Neural-network predictions for known or invented materials (not first-principles results)

compound & space group & case & theory & remark & result \\
\hline
Ba₂SrWO₆ & C2/m & at T = 300 K & ML-r²SCAN & - & lattice thermal conductivity (c) 1.10 W/(m K) \\
ordered KZnAs₀.₇₅P₀.₂₅ & R3m & - & ML-r2SCAN+rVV10 & - & cohesive energy 2.47 eV/atom \\
Cd8Se7S & F-43m & - & ML-r²SCAN & - & widest phonon gap 48 cm-1 \\
amorphous Ta45Zn30La25 oxide & - & - & ML-r2SCAN+rVV10 & a learned potential made the glass & mean coordination of the cations 5.82 \\
La₃Zn₅ & Cmcm & - & ML-r2SCAN+rVV10 & - & cohesive energy 2.96 eV/atom \\
Mo₁₂Au₁₇ & R3m & - & ML-r²SCAN & - & lead of parallel spins over the best other order -3 meV per magnetic atom \\
Na6NpBr4ClO2 & P21 & - & ML-HSE & - & electronic polarisability 26.4 Å³ per formula unit \\
lithium hexafluoroarsenate & C2/m & - & ML-HSE & - & predicted least direct gap 8.13 eV \\